Estimated by a model fitted to DFT

Task: estimate the ML-predicted HSE06 result for iron replacing a silicon atom paired with strontium at a silicon site in orthorhombic Si2N2O (remark: shallow levels aren't counted).
Answer: -2/-3 level relative to the VBM 3.51 eV

Task: estimate the estimated HSE06 result for the As_O-O_i pair in InGaZnO4 (P2/m) (an ordered alloy) (remark: shallow levels aren't counted).
Answer: ε(+3/+1) above the valence band maximum 1.54 eV